Within ML-r2SCAN, La3Y4ZrGa6 in R-3 is found to have a daylight transmittance of a 10 nm film of 19.4 %.
Np2La6TeSe3 in C2/m was studied in ML-r2SCAN+rVV10, where its daylight transmittance of a 10 nm film equals 44.6 %.
Within ML-r2SCAN, Ta3Ti6Nb3Si14 in R-3m is found to have a daylight transmittance of a 10 nm film of 23.2 %.
In4Ni5Li in P4/mmm was studied in ML-r2SCAN, where its daylight transmittance of a 10 nm film equals 41.3 %.